These notes report only estimates from a machine-learned model of what the named methods would give, not calculations or measurements. Some random noise has been added.

Result for the Ag/Si(110) interface with an extra Cr atom between lattice sites (remark: an idealized interface), surrogate r2SCAN level, bulk-to-interface segregation energy: -1.20 eV.
The entry for one S atom in an interstitial position bound to a vacancy whose nearest neighbours include two Te in silicon records the surrogate HSE06 attachment energy (one extra neutral interstitial joining a neutral cluster, positive if bound) as about 3.1 eV.
For an interstitial O atom at the buried interface of amorphous La0.9Ga0.1O1.5-covered SiGe(001) (remark: an idealized interface; a learned potential made the glass), the segregation energy (dopant energy at the best interface site minus that inside the semiconductor) expected from surrogate r2SCAN is about -0.57 eV.
Based on surrogate r2SCAN, the impurity-modified work of separation for β-YF3-type YF3(111) coated with Ni(001), with a sheet density of 1.2e15 Mg atoms per cm² at the boundary (remark: not checked against measurements) is estimated at 0.7 J/m².
Note that the surrogate HSE06 defect binding energy (pair and separate parts all uncharged, positive means bound) for the 1NN complex of Y at a site normally held by Ga with the Ga vacancy in wurtzite GaN is about 0.2 eV.
Within surrogate HSE06, the complex binding energy (sum of the two neutral formation energies minus that of the neutral pair) for a defect pair in AlAs (F-43m) with the O interstitial next to Si substituting for As comes to 1.5 eV.
For an extra S atom between lattice sites and one N atom in an interstitial position on neighbouring sites in zinc-blende BAs, the association energy (energy released on pairing, with all species neutral) at the surrogate HSE06 level of theory is about 1.3 eV.
In surrogate HSE06, the neutral binding energy (referenced to the two isolated neutral defects, positive if pairing is favoured) associated with one W atom in place of a host Ga atom in the first coordination shell of a single Sc atom replacing Ga in GaN is 0.98 eV.
With exchange and correlation described by surrogate r2SCAN, the bulk-to-interface segregation energy for the P_Ge substitutional defect at the interface between V3Si and Ge(110) (remark: an idealized interface) is -2.23 eV.
When substitutional Na on the Zr site and the Ru interstitial on neighbouring sites in monoclinic ZrO2 (remark: all defects neutral) is treated with surrogate HSE06, the defect-pair binding energy is 6.2 eV.
Evaluating the complex binding energy (sum of the two neutral formation energies minus that of the neutral pair) for bulk hexagonal BN with Ag substituting for B sitting right next to one Na atom in an interstitial position with surrogate HSE06 gives 5.41 eV.
In surrogate HSE06, the pairwise binding energy associated with a pair of adjacent defects in monoclinic HfO2 comprising Si occupying one O site and the C interstitial (remark: all defects neutral) is 3.58 eV.
Next is Li at an interstitial site paired with the Sb-on-C substitution at nearest-neighbour distance in diamond, where surrogate HSE06 puts the binding energy (energy released when two neutral defects form a neutral pair) at about 0.4 eV.
If surrogate r2SCAN+rVV10 is used for In(101) on Nb-ended 211 MAX-type Nb2AlC(0001) with a sheet density of 6.7e14 H atoms per cm² where the two meet (remark: this method has passed no lab check, and failed one on pairs that react), the resulting work of adhesion (energy per area to part the interface into relaxed surfaces, leaving the impurity where the energy is lower) is about 1.77 J/m².
Going by surrogate r2SCAN, the solute segregation energy (energy with the dopant at its preferred interface site less that with it in the semiconductor) for the Ag interstitial at the SiGe(001) face beneath a layer of Yb3Ge5 (remark: an idealized interface) should be -2.18 eV.
Method: surrogate HSE06; property: neutral-pair binding energy (positive when the pair is more stable than its separate neutral parts); structure: substitutional Sr on the Ge site and Co occupying one Si site in adjacent positions in the SiGe, ordered as zinc blende (the real alloy is random) lattice; value: about 1.8 eV.
